Estimates for ideal, clean interfaces

[ML-predicted r2SCAN+rVV10] MgBe₂N₂(0001) on a BaF₂(111) substrate: work of separation = 0.47 J/m²
[ML-predicted r2SCAN+rVV10] TiSi₂(111) (Fddd) on a Lu(0001) substrate: work of separation = 3.19 J/m²
[ML-predicted r2SCAN+rVV10] Fddd TiGe2(111) on Pm-3m HoTl(110): work of separation = 2.04 J/m²
[ML-predicted r2SCAN+rVV10] YPt₂(110) on a RbSmO₂(10-14) substrate (remark: this method failed a lab check: work of separation): work of separation = 1.33 J/m²
[ML-predicted r2SCAN+rVV10] LaGa₂(10-12) on an AuSn(10-10) substrate: work of separation = 2.02 J/m²
[ML-predicted r2SCAN+rVV10] Y₅Ge₃(0001) on a hexagonal MoS₂(0001) substrate (remark: this method failed a lab check: work of separation): work of separation = 1.4 J/m²
[ML-predicted r2SCAN+rVV10] Hf₂Ge(211) on a Ti₃SiC₂(0001) substrate: work of separation = 3.88 J/m²
[ML-predicted r2SCAN+rVV10] Pnma Sb2Se3(100) on C2/c ZrMo2O8(001): work of separation = 0.27 J/m²
[ML-predicted r2SCAN+rVV10] P63/mmc Ti2AlC(0001) on Pnma BaSi2O5(100) (remark: this method failed a lab check: work of separation): work of separation = 0.44 J/m²
[ML-predicted r2SCAN+rVV10] NiGe(011) on a TbAs(100) substrate: work of separation = 1.34 J/m²
[ML-predicted r2SCAN+rVV10] Pm-3m HoTl(110) on Pbca HfO2(010) (remark: this method failed a lab check: work of separation): work of separation = 1.97 J/m²
[ML-predicted r2SCAN+rVV10] YSb(100) on a LaNi₂(111) substrate: work of separation = 1.47 J/m²